compound, space group, method, result
Al4V3NiSb2As6, "I4mm, tetragonal", ML-r²SCAN, minimum unscreened plasma frequency 0.67 eV
Y5Si2B8, P4/mbm, ML-r²SCAN, C66 114.9 GPa